Output of a DFT surrogate for real and hypothetical materials.

ML-DFT-r2SCAN run on MnTl2IrRh2Se9 (P-3m1) finished: E_form = -0.47 eV atom⁻¹
ML-r2SCAN+rVV10 run on Al (111) bonded to K-terminated KMgF3 (001) (remark: this method failed a lab check) finished: separation work = 0.25 J/m2